Pt2ScY in P6_3/mmc by ML-PBEsol+SOC -> ρ(300 K) 31.4 μΩ·cm
Co3LiPd9PtSb3 in P4/mmm by ML-r2SCAN meta-GGA -> ρ(300 K) 25.7 μΩ·cm
Au15Cs8PrSn5 in Immm by ML-r2SCAN meta-GGA -> ρ(300 K) 103 μΩ·cm
LiNi4Sm in F-43m by ML-r2SCAN meta-GGA -> ρ(300 K) 23.6 μΩ·cm
Be2CeGe2Th in Pnnm by ML-r2SCAN meta-GGA -> ρ(300 K) 49 μΩ·cm
La2Fe2As7Pd17 in Ima2 by ML-r2SCAN meta-GGA -> ρ(300 K) 111 μΩ·cm
NNb4P3 in C2/m by ML-r2SCAN meta-GGA -> ρ(300 K) 44.4 μΩ·cm
PRhSr in P2_13 by ML-r2SCAN meta-GGA -> ρ(300 K) 41.8 μΩ·cm
As3HfY2 in P-3m1 by ML-PBEsol+SOC -> ρ(300 K) 21.3 μΩ·cm
P3Sn4 in R-3m by ML-r2SCAN meta-GGA -> ρ(300 K) 20.3 μΩ·cm
La3P3Pd2Rh in P-6m2 by ML-r2SCAN meta-GGA -> ρ(300 K) 59 μΩ·cm
In12Mg7Zn in P-1 by ML-r2SCAN meta-GGA -> ρ(300 K) 16.8 μΩ·cm